Learned estimates of DFT results (not first-principles results):

ML-DFT (r2SCAN) gives the Ba–V antisite pair in Ba4V2O9 [#14] (charge: 0) an energy required to interchange two atoms on nearby lattice sites of 4.9 eV.
ML-DFT (r2SCAN) gives Au and Sc on each other's sites in Hf2Sc5Ag2Au2 [P4332] (charge: 0) an energy required to interchange two atoms on nearby lattice sites of 1.4 eV.
ML-r²SCAN+rVV10 predicts that the In–S antisite pair in In2S [#63] (charge: 0) has an energy required to interchange two atoms on nearby lattice sites of 1.0 eV.
ML-DFT (r2SCAN) gives the Si–Se antisite pair in Ti2GeSiSe2 [#115] (charge: 0) an energy required to interchange two atoms on nearby lattice sites of 2.2 eV.